Ca2MgBi2 [Cmc21, no. 36]; ML-r2SCAN+rVV10 and r2SCAN; largest shear thickness coupling k2: 20.2 %
SiTeS [Ima2, no. 46]; ML-r2SCAN+rVV10 and r2SCAN; largest shear thickness coupling k2: 1.2 %